Output of a DFT surrogate for real and hypothetical materials.

Calculations on ordered Ba0.5Sr0.5PuSBrO in P21/m with ML-r2SCAN meta-GGA yield a predicted smallest direct gap of 0.52 eV. Calculations on Si13H13N3O5 in P-1 with ML-HSE06 hybrid DFT yield a predicted smallest direct gap of 3.64 eV. With ML-r2SCAN+U, we obtain for Ba2NiPoO6 in C2/m a predicted smallest direct gap of 1.10 eV. Calculations on KYTl4I8 in P-1 with ML-r2SCAN+rVV10 yield a predicted smallest direct gap of 3.11 eV. Calculations on HgCaCuF6 in Imma with ML-r2SCAN+U yield a predicted smallest direct gap of 2.29 eV. With ML-r2SCAN+U, we obtain for Ga3FeF12 in P1 a predicted smallest direct gap of 3.88 eV. Calculations on Rb(H2)(CdH) in Pmc21 with ML-r2SCAN+rVV10 yield a predicted smallest direct gap of 3.45 eV. Calculations on Sc2NbAgO7 in P-1 with ML-r2SCAN meta-GGA yield a predicted smallest direct gap of 1.02 eV.